Estimates, from a fitted model

Columns: ML-estimated direct gap [eV]; ML-estimated T_m [K]
K2AgBi(IBr2)2: 2.52 742
tetragonal Eu4O11Re2 (P42/n, No. 86): 1.35 1882